Neural-network predictions for possibly hypothetical materials:

When austinite calcium zinc arsenate hydroxide is calculated with ML-hybrid DFT (HSE06), the electronic permittivity is 3.07. We ran ML-HSE06, on the structure from r²SCAN+U on CaLaFeWO6 (Pc) and found that its electronic permittivity is 5.52. We ran ML-DFT (r2SCAN) on monoclinic Rb2Y2HfZr3O12 (#8) and found that its electronic permittivity is 3.71. When orthorhombic ZnBeTe2 (#31) is calculated with ML-r²SCANh, the electronic permittivity is 6.97.